Machine-learning estimates, not calculations

With ML-predicted r²SCAN+rVV10, we obtain for Fm3̄m copper(111) on I4̄2d zinc cyanamide (110) (remark: this method failed a lab check: work of separation) a separation work of 0.89 J/m2.
Calculations on R3̄m PtTe(0001) on Pm3̄m NdZn(111) with ML-predicted r²SCAN+rVV10 yield a separation work of 1.99 J/m2.